Estimates, from a fitted model

ML-estimated volume per atom [Å³ per atom]:
Y0.992La0.008As0.99P0.01O4 13.0
Mo3AlLiCl4O6 16.2
CsCuH6C6ClO4 (#14) 12.7
Zn3Rb2P4H4O12 14.1
double perovskite YSr2SbO6 14.0
KC6Br4O2 19.8
MgY2S4 24
BiAg3F6 15.3
HfLaN2Cl 16.8
Eu2LiSbO6 (#87) 12.1
Nd4FeGa12 (Im-3m) 19.4
Bi4Sr3 36
Cu2MnGeTe4 27
HoCsO2 18.4
HoTeAs (#62) 25
Cu9CaSi4 13.3